Machine-learning estimates (not simulated directly)

amorphous Mo81Si19 oxide by ML-r2SCAN with HSE06's shift (remark: a learned potential made the glass; this method failed a lab check) -> predicted Tauc optical gap 3.98 eV
amorphous Cr75Si25 oxide by ML-r2SCAN with HSE06's shift (remark: a learned potential made the glass; this method failed a lab check) -> predicted Tauc optical gap 3.86 eV
amorphous zirconium aluminum oxynitride (Zr0.93Al0.07O1.766N0.133) by ML-r2SCAN with HSE06's shift (remark: a learned potential made the glass; this method failed a lab check) -> predicted Tauc optical gap 4.19 eV
amorphous Nb29Sb25Se46 by ML-r2SCAN with HSE06's shift (remark: a learned potential made the glass; this method failed a lab check) -> predicted Tauc optical gap 1.51 eV
amorphous Al60Mg40 oxide by ML-r2SCAN with HSE06's shift (remark: a learned potential made the glass; this method failed a lab check) -> predicted Tauc optical gap 4.96 eV
amorphous Al32B30Hf24Te14 oxynitride with 45% N by ML-r2SCAN with HSE06's shift (remark: a learned potential made the glass; this method failed a lab check) -> predicted Tauc optical gap 3.58 eV
amorphous Pb49Zr47Ba4 oxide by ML-r2SCAN with HSE06's shift (remark: a learned potential made the glass; this method failed a lab check) -> predicted Tauc optical gap 3.10 eV
a-La0.89Hf0.11Ox by ML-r2SCAN with HSE06's shift (remark: a learned potential made the glass; this method failed a lab check) -> predicted Tauc optical gap 4.97 eV
a-Te0.78S0.17La0.05 by ML-r2SCAN with HSE06's shift (remark: a learned potential made the glass; this method failed a lab check) -> predicted Tauc optical gap 0.58 eV
a-Hf0.52Sr0.29Nb0.19O1.8 by ML-r2SCAN with HSE06's shift (remark: a learned potential made the glass; this method failed a lab check) -> predicted Tauc optical gap 4.72 eV
a-Si0.47In0.27W0.26O2.13 by ML-r2SCAN with HSE06's shift (remark: a learned potential made the glass; this method failed a lab check) -> predicted Tauc optical gap 4.42 eV
a-Si0.62B0.22Al0.16O1.81 by ML-r2SCAN with HSE06's shift (remark: a learned potential made the glass; this method failed a lab check) -> predicted Tauc optical gap 7.40 eV
a-Sr0.37Zr0.3Mg0.2Y0.13O1.36 by ML-r2SCAN with HSE06's shift (remark: a learned potential made the glass; this method failed a lab check) -> predicted Tauc optical gap 5.12 eV
amorphous silicon lanthanum lead oxynitride (Si0.89La0.07Pb0.04O1.522N0.269) by ML-r2SCAN with HSE06's shift (remark: a learned potential made the glass; this method failed a lab check) -> predicted Tauc optical gap 5.44 eV
amorphous Si53Al26B21 oxide by ML-r2SCAN with HSE06's shift (remark: a learned potential made the glass; this method failed a lab check) -> predicted Tauc optical gap 7.01 eV
amorphous Sb15Ge19In9Te57 by ML-r2SCAN with HSE06's shift (remark: a learned potential made the glass; this method failed a lab check) -> predicted Tauc optical gap 0.57 eV
amorphous aluminum silicon strontium oxynitride (Al0.74Si0.15Sr0.11O1.262N0.172) by ML-r2SCAN with HSE06's shift (remark: a learned potential made the glass; this method failed a lab check) -> predicted Tauc optical gap 5.24 eV
amorphous silicon aluminum hafnium oxynitride (Si0.63Al0.25Hf0.12O1.557N0.212) by ML-r2SCAN with HSE06's shift (remark: a learned potential made the glass; this method failed a lab check) -> predicted Tauc optical gap 5.43 eV
a-Sn0.67Ga0.23Al0.1O1.84 by ML-r2SCAN with HSE06's shift (remark: a learned potential made the glass; this method failed a lab check) -> predicted Tauc optical gap 2.49 eV
a-In0.38Hf0.29S0.24Si0.09 by ML-r2SCAN with HSE06's shift (remark: a learned potential made the glass; this method failed a lab check) -> predicted Tauc optical gap 1.67 eV
amorphous aluminum zirconium strontium oxynitride (Al0.75Zr0.13Sr0.12O1.373N0.088) by ML-r2SCAN with HSE06's shift (remark: a learned potential made the glass; this method failed a lab check) -> predicted Tauc optical gap 5.08 eV
a-Si0.47Se0.33In0.2 by ML-r2SCAN with HSE06's shift (remark: a learned potential made the glass; this method failed a lab check) -> predicted Tauc optical gap 1.00 eV
a-Ti0.52Zr0.37Al0.11O1.94 by ML-r2SCAN with HSE06's shift (remark: a learned potential made the glass; this method failed a lab check) -> predicted Tauc optical gap 4.21 eV
amorphous B42La22Ta22Ti14 oxide by ML-r2SCAN with HSE06's shift (remark: a learned potential made the glass; this method failed a lab check) -> predicted Tauc optical gap 4.54 eV